Machine-learning estimates, not calculations

Calculations on Cu in an interstitial position adjacent to C incorporated on the Hf sublattice in monoclinic hafnia with ML-hybrid DFT (HSE06) yield a binding energy (positive if they attract) (Fermi level at mid-gap) of 1.63 eV. With ML-predicted hybrid DFT (HSE06), we obtain for Li incorporated on the Si sublattice adjacent to Al incorporated on the Si sublattice in 3C-silicon carbide a binding energy (positive if they attract) (Al_Si(-1) + Li_Si(0) → Al_Si–Li_Si(-1)) of 0.08 eV.